Estimates for ideal, clean interfaces

With ML-predicted r2SCAN+rVV10, we obtain for the YIr2(100)/rhenium(10-10) interface a separation work of 4.3 J/m^2.
With ML-predicted r2SCAN+rVV10, we obtain for the nickel germanide (001)/AlInN2(010) [wurtzite (10-10)] interface (remark: this method failed a lab check: work of separation) a separation work of 3.1 J/m^2.
With ML-predicted r2SCAN+rVV10, we obtain for I4/mcm Ta2Ni(211) on Im-3m W(110) a separation work of 5.4 J/m^2.
With ML-predicted r2SCAN+rVV10, we obtain for the iridium(111)–tantalum hemicarbide (01−11) (anti-CdI2 type) interface (remark: this method has passed no lab check, and failed one on pairs that react) an ideal work of separation (W_sep) of 5 J/m^2.
Calculations on the iron platinum (001)/LaZn(111) interface with ML-predicted r2SCAN+rVV10 yield a separation work of 3.3 J/m^2.
Calculations on Sc(0001) on Nb-ended Nb2AlC(0001) (211 MAX structure) with ML-predicted r2SCAN+rVV10 (remark: this method has passed no lab check, and failed one on pairs that react) yield an ideal work of separation (W_sep) of 4 J/m^2.
With ML-predicted r2SCAN+rVV10, we obtain for Im-3m V(110) on Fm-3m MnO(100) (remark: this method failed a lab check: work of separation) a separation work of 2.5 J/m^2.
With ML-predicted r2SCAN+rVV10, we obtain for Pm-3m TmAu(110) on P-31m Ta2N(10-10) a separation work of 3 J/m^2.